CuGd2KS4 (0 0 1) (Cmcm), from the bulk band edges by ML-HSE06 => valence band maximum below the vacuum level 5.35 eV